Estimated by a model fitted to DFT

Calculations on Fd-3m ZrMo2(110) on F-43m Li2AgSb(110) with estimated r²SCAN+rVV10 (remark: this method failed a lab check: work of separation) yield a separation work of 2.28 J/m2.
With estimated r²SCAN+rVV10, we obtain for In(101) on CaSnO3(001) (orthorhombic perovskite structure) (remark: this method failed a lab check: a work of adhesion's change between two substrates) an ideal work of separation (W$_{sep}$) of 0.99 J/m2.
With estimated r²SCAN+rVV10, we obtain for the ZnFe$_{2}$O$_{4}$ (100)/CrN (100) interface a separation work of 2.02 J/m2.
Calculations on the PtSb (10$\bar{1}$0)/RbHoO$_{2}$ (10$\bar{1}$1) interface with estimated r²SCAN+rVV10 (remark: this method failed a lab check: work of separation) yield a separation work of 0.63 J/m2.
With estimated r²SCAN+rVV10, we obtain for Fm-3m ZrC(100) on R-3 ZnPdF6(01-12) (remark: this method failed a lab check: work of separation) a separation work of 2.89 J/m2.
With estimated r²SCAN+rVV10, we obtain for Fm-3m Au(100) on Fm-3m YH2(111) a separation work of 2.24 J/m2.
With estimated r²SCAN+rVV10, we obtain for the NaAlF$_{4}$ (010)/ZnGeN$_{2}$ (100) interface a separation work of 0.5 J/m2.
With estimated r²SCAN+rVV10, we obtain for the Mo$_{5}$Ge$_{3}$ (101)/Pd$_{3}$Sn (111) interface a separation work of 3.06 J/m2.
With estimated r²SCAN+rVV10, we obtain for an Ir (001)/B-type pentoxide-structured Nb$_{2}$O$_{5}$ (100) stack (remark: this method failed a lab check: a work of adhesion's change between two substrates) an ideal work of separation (W$_{sep}$) of 1.54 J/m2.
Calculations on the AuZn (110)/Nb$_{3}$Si$_{2}$ (100) interface with estimated r²SCAN+rVV10 yield a separation work of 3.02 J/m2.
Calculations on the hexagonal Co (0001)/AgI (111)A interface with estimated r²SCAN+rVV10 (remark: this method failed a lab check: work of separation) yield a separation work of 1.16 J/m2.
With estimated r²SCAN+rVV10, we obtain for the Ir$_{2}$Si (001)/GaAs (100) interface (remark: this method failed a lab check: work of separation) a separation work of 2.38 J/m2.
With estimated r²SCAN+rVV10, we obtain for the LaLuO$_{3}$ (001)/SrSnO$_{3}$ (001) interface a separation work of 2.92 J/m2.
Calculations on the CaGeN$_{2}$ (110)/AlP (110) interface with estimated r²SCAN+rVV10 yield a separation work of 1.61 J/m2.
Calculations on the Ge (110)/Sr$_{2}$Ta$_{2}$O$_{7}$ (010) interface with estimated r²SCAN+rVV10 yield a separation work of 0.65 J/m2.
Calculations on Pm-3m HoTl(110) on P21/c La2SiO5(100) with estimated r²SCAN+rVV10 (remark: this method failed a lab check: work of separation) yield a separation work of 1.31 J/m2.